Estimates, from a fitted model

For each compound: ML-estimated band-gap energy [electron volts]; ML-estimated fusion temperature [K]
CuAl3Te5 2.09 1300
TiCuC2F12 3.23 420
Gd2I3 0.73 1200
KLaRuO4 0.74 1600
Na2In3AgSe6 1.81 1000
Si2H18C6Se 5.14 320
Mg0.9Ca0.1SiO3 8.09 1700
Y3WCl3O6 3.67 1700
Cs2CuBr2F2 2.22 740
Ba1.44Zn0.56As2S5 2.42 1000
Na2Ru0.85Co0.15O3 (C2/m) 0.53 1200
InTl0.03Ga0.97Cu2Te4 1.13 1000
LaI2.4Cl0.6 3.83 1000
Tb5Se7 1.61 2000
FeGa2.84Al0.16 0.40 1000
Ca2Ba3As2N0.15O1.85 1.27 1700
B8Sb2S15 2.68 730
GeS0.6O1.4 (P3221, no. 154) 4.51 1200
K10Cu3Sn3Ge4Se22 1.66 860
Al0.96In0.04N (P63mc, no. 186) 5.51 2500
Ca2GeBi4Se3O7 1.42 1200
CdO0.99Sb0.01 2.43 1600
CaZrO0.37S2.63 (Pnma, no. 62) 2.33 1600
Bi0.19Sb0.81SI 1.73 710